README: all listed values are machine-learned estimates of what the stated method would give and should not be cited as calculations or measurements. Some random noise has been added.

For reference, the surrogate HSE06 binding energy E<sub>b</sub> (neutral defects, > 0 is attractive) for the Al–Li complex (Al<sub>i</sub>–Li<sub>Ge</sub>) in diamond-cubic Ge is 4.0 eV.
The surrogate HSE06 number for the pair binding energy (energy released on pairing) for neutral pair from neutral constituents of the Ag_i–V_Ti center in tetragonal strontium titanium oxide is about 6.69 eV.
Note on the Rh(111)/TiO₂(101) (rutile type) stack with 4.0 B atoms per square nanometre between the layers (remark: not checked against measurements): relaxed film-substrate work of separation with surrogate r²SCAN is 1.6 J m-2.
Surrogate r²SCAN relaxed adhesion energy (work per area to split the interface, minimized over which surface keeps the impurity) for an overlayer of Ni(001) on rutile-type RuO₂(110) with 7.7 Ti atoms per square nanometre at the buried interface (remark: not checked against measurements): 2.2 J m-2.
Estimated work of adhesion (energy per area to part the interface into relaxed surfaces, leaving the impurity where the energy is lower) for the Ag(001)/B-type pentoxide-type Nb₂O₅(111) junction incorporating 0.92 ML of B (remark: this method failed a lab check: a work of adhesion's change between two substrates) (surrogate r²SCAN+rVV10): 1.47 J m-2.
If you need the pair binding energy for neutral defects (energy cost of separating the pair) for a defect pair of a substitutional Ti impurity at the Si site and a substitutional Pd impurity at the Hf site in hafnon (hafnium orthosilicate), surrogate HSE06 gives 0.97 eV.
With exchange and correlation described by surrogate HSE06, the association energy for neutral pair from neutral constituents (> 0 is attractive) for the lanthanum–lanthanum complex (La(Ge)–La(Ge)) in zincblende Si0.5Ge0.5 (ordered alloy phase) is 1.2 eV.
Surrogate r²SCAN predicts the relaxed work of adhesion for a film of CuAu(101) on FeB-type TiSi(210) with S impurities at 9.6e14 cm⁻² at the interface (remark: not checked against measurements) to be 0.5 J m-2.
The surrogate r²SCAN+rVV10 functional places the relaxed adhesion energy (work per area to split the interface, minimized over which surface keeps the impurity) for β-YF3-type YF₃(111) coated with In(101), with 8.4 B atoms per square nanometre at the boundary (remark: this method failed a lab check: a work of adhesion's change between two substrates) at 0.5 J m-2.
The pairing energy (positive = bound) for neutral defects obtained with surrogate HSE06 for the Te_F-Ag_Ca associate in CaF2 (calcium fluoride) (Fm-3m, no. 225) is 2.8 eV.
Entry for the gallium-boron pair (Ga_Ce–B_i) in ceria (CeO2) (Fm-3m, #225): surrogate HSE06 binding energy (positive if they attract) (between neutral defects) = about 3.0 eV.
Surrogate r²SCAN segregation energy per dopant atom for one O atom in an interstitial position at the interface of TiGe₂ on Si(111) (remark: an idealized interface): -0.52 eV.
Evaluating the interfacial work of separation for a layer of K(110) on a substrate of calcium hexaboride-type LaB₆(111) with a sheet density of 1.2e15 B atoms per cm² sandwiched between them (remark: not checked against measurements) with surrogate r²SCAN gives about 1.70 J m-2.
For a system consisting of an interstitial Cr atom located at the SiGe(001)/ScGa₂ boundary (remark: an idealized interface), the surrogate r²SCAN solute segregation energy (energy with the dopant at its preferred interface site less that with it in the semiconductor) is -1.7 eV.
Q: What is the surrogate HSE06 pair binding energy for neutral pair from neutral constituents (energy released on pairing) for the Ba-Mn pair (BaTi–MnSr) in antiferrodistortive SrTiO3? A: 4.31 eV.
The surrogate r²SCAN relaxed work of separation (cost per unit area of detaching the film, with the impurity on the more favourable face) for Cr(110)/C-terminated tungsten carbide-type WC(0001) with 3.4 atoms/nm² of Ti between film and substrate (remark: not checked against measurements) is 5.1 J m-2.
